These calculated values have been blurred a little, so none is exact

With approximate HSE, we obtain for the Y_Hf–Ta_Hf complex in o-HfO2 (Pca21, no. 29) (remark: some electrons of Ta_Hf–Y_Hf(-4) may be the host's own; some electrons of Ta_Hf(-3) may be the host's own) a complex binding energy for (Ta_Hf–Y_Hf) (q = -4) from Ta_Hf (q = -3) + Y_Hf (q = -1) (positive = bound) of -1.01 eV.
Calculations on Ca on Ga's site next to Ge on Ga's site in wurtzite GaN (P63mc) with approximate HSE yield a complex binding energy for (Ca_Ga–Ge_Ga) (q = +1) from Ca_Ga (q = 0) + Ge_Ga (q = +1) (positive = bound) of 0.04 eV.